Estimates, from a fitted model

# ML-estimated formation enthalpy [eV/atom]
Ca₂HgN₂, -0.67
In8Rh2Se, -0.35
La₂Ir (space group P6₃/mmc, #194), -0.57
NdP₃, -0.9
SrWF₆, -3.2
DyO₃Bi, -2.5
La₃TaO, -1.2
RbRhF₄, -2.3
Ge3As4, -0.07
YbIrI₆, -0.8
Ni₂P₃, -0.40
P3Co7, -0.48
Cs₀.₆Rb₀.₄Cl, -2.3
GdCl₃O₉, -0.77
Sc₅In₃, -0.53
CeIn₂ (space group P6/mmm, #191), -0.57